Estimated by a model fitted to DFT

Calculations on Imma BaAg$_{2}$(121) on a P$\bar{3}$m1 SnS$_{2}$(0001) substrate with ML-predicted r²SCAN+rVV10 (remark: this method failed a lab check: work of separation) yield a W$_{sep}$ of 1 J/m².
Calculations on C2/m NbAs$_{2}$(001) on a Fm$\bar{3}$m Ca(111) substrate with ML-predicted r²SCAN+rVV10 yield a W$_{sep}$ of 3 J/m².
Calculations on the Rh(001)–C54-type TiSi$_{2}$(010) interface with ML-predicted r²SCAN+rVV10 (remark: this method has passed no lab check, and failed one on pairs that react) yield a W$_{sep}$ of 5.3 J/m².
Calculations on P$\bar{6}$m2 NbN(10$\bar{1}$0) on a P6/mmm YCu$_{5}$(0001) substrate with ML-predicted r²SCAN+rVV10 yield a W$_{sep}$ of 2.8 J/m².
With ML-predicted r²SCAN+rVV10, we obtain for R32 Ni$_{3}$Se$_{2}$(01$\bar{1}$2) on an Im$\bar{3}$m Nb(111) substrate a W$_{sep}$ of 3.8 J/m².
Calculations on Fddd TiSi$_{2}$(111) on a R$\bar{3}$ CaPtF$_{6}$(01$\bar{1}$2) substrate with ML-predicted r²SCAN+rVV10 (remark: this method failed a lab check: work of separation) yield a W$_{sep}$ of 0.8 J/m².
Calculations on R-3m As(0001) on R-3 YI3(0001) with ML-predicted r²SCAN+rVV10 (remark: this method failed a lab check: work of separation) yield a W$_{sep}$ of 0.2 J/m².
Calculations on Pa-3 PdAs2(100) on Im-3m Ta(100) with ML-predicted r²SCAN+rVV10 yield a W$_{sep}$ of 3.9 J/m².
Calculations on P6/mmm TiB$_{2}$(10$\bar{1}$1) on a P6$_{3}$/mmc Mg(0001) substrate with ML-predicted r²SCAN+rVV10 yield a W$_{sep}$ of 2.3 J/m².
With ML-predicted r²SCAN+rVV10, we obtain for Pnma CoB(110) on a R$\bar{3}$c GaF$_{3}$(10$\bar{1}$4) substrate (remark: this method failed a lab check: work of separation) a W$_{sep}$ of 1 J/m².
Calculations on P$\bar{6}$2m Pd$_{2}$Si(10$\bar{1}$0) on an I4$_{1}$/amd CaCrO$_{4}$(110) substrate with ML-predicted r²SCAN+rVV10 (remark: this method failed a lab check: work of separation) yield a W$_{sep}$ of 1 J/m².
With ML-predicted r²SCAN+rVV10, we obtain for Fm$\bar{3}$m SrCl$_{2}$(110) on a Pm$\bar{3}$m Ca$_{3}$PN(110) substrate a W$_{sep}$ of 0.8 J/m².
Calculations on I4/mmm TiAl3(112) on I4/mmm Na2HgO2(001) with ML-predicted r²SCAN+rVV10 (remark: this method failed a lab check: work of separation) yield a W$_{sep}$ of 0.9 J/m².
With ML-predicted r²SCAN+rVV10, we obtain for P63/mmc ScTe(10-11) on Fm-3m Rh(111) a W$_{sep}$ of 3.6 J/m².
Calculations on Pm-3m MgAu(100) on Fm-3m BaTe(100) with ML-predicted r²SCAN+rVV10 (remark: this method failed a lab check: work of separation) yield a W$_{sep}$ of 0.9 J/m².
With ML-predicted r²SCAN+rVV10, we obtain for Pmmn Cu$_{3}$Sn(100) on a Pnma IrGe(011) substrate a W$_{sep}$ of 2.5 J/m².